Compound	Space group	Case	Functional	Remark	Result
Ir(001) on MoO2(100) (tugarinovite structure)	-	-	ML-r²SCAN+rVV10	this method failed a lab check	work of separation 2.44 J/m²
PO5As(100) surface	Pnma	from the bulk band edges	ML-r²SCAN	-	ionization energy 9.94 eV
PbFe2InAl4MgO11(100) surface	P2_1/c	from the bulk band edges	ML-HSE06	-	ionization energy 4.75 eV
CdHgS2	Pmc21	interstitial S	ML-HSE06	further charges may be stable	transition level above valence band (+1/0) 0.60 eV